At the ML-DFT (r2SCAN) level, the vanadium disilicide/diamond (100) interface shows an interface energy E_int of 4.27 J m⁻².